Surrogate-model predictions

According to estimated HSE06, La at a site normally held by Hf paired with the B-on-Hf substitution at nearest-neighbour distance in monoclinic HfO2 (remark: shallow levels aren't counted) has a -2/-3 thermodynamic level below the CBM of 0.04 eV.
At the ML-estimated HSE06 level, yttrium substituting for germanium beside bromine on the oxygen site in α-quartz GeO2 (P3121) (remark: shallow levels aren't counted) shows an energy of the +2/+1 transition below the conduction band bottom of 4.53 eV.
According to ML-predicted HSE06, the 1NN complex of substitutional C on the In site with Te on the O sublattice in bixbyite In2O3 (remark: shallow levels aren't counted) has a transition level below conduction band (+3/+1) of 1.38 eV.
According to ML-estimated HSE06, the S_O-V_O complex in HfZrO4 (Pc) (an ordered alloy) (remark: shallow levels aren't counted) has a CBM-referenced depth of ε(+6/+4) of 4.46 eV.
At the ML-predicted HSE06 level, the Ba_C-K_i pair in 4H-SiC (remark: shallow levels aren't counted) shows a +1/0 transition level relative to the CBM (downward) of 1.58 eV.
According to surrogate HSE06, K at a site normally held by La with an extra O atom between lattice sites as its nearest neighbour in hexagonal La2O3 (remark: shallow levels aren't counted) has a depth of the -2/-4 level below the CBM of 2.8 eV.
According to surrogate HSE06, Zn at a Ga site paired with a N_i interstitial in zinc-blende GaAs (remark: shallow levels aren't counted) has a distance of the -1/-2 level below the conduction band of 0.17 eV.
According to estimated HSE06, a vanadium interstitial adjacent to the Ca vacancy in fluorite CaF<sub>2</sub> (remark: shallow levels aren't counted) has an E<sub>c</sub> − ε(-1/0) of 2.87 eV.
At the estimated HSE06 level, the Cu interstitial next to one Fe atom in an interstitial position in cubic ZnS (remark: shallow levels aren't counted) shows a CBM-referenced depth of ε(+2/+1) of 1.7 eV.